Machine-learning estimates, not calculations

With ML-HSE06, we obtain for a complex of lithium substituting for hafnium and scandium on the hafnium site in monoclinic HfO2 (remark: shallow levels aren't counted) a transition level above valence band (+1/0) of 0.58 eV.